Properties predicted by machine learning for materials that may not exist:

Q: What does ML-r2SCAN+rVV10 give for TlP5S8 [Pc, #7]?
A: The hole effective mass mh* is 2.86 m_e.

Q: What does ML-DFT-HSE06 give for the (100) ordered Rb0.5Li0.5Ba0.5Ca0.5H3 surface [F-43m, #216] (from the bulk band edges)?
A: The VBM depth below vacuum is 4.53 eV.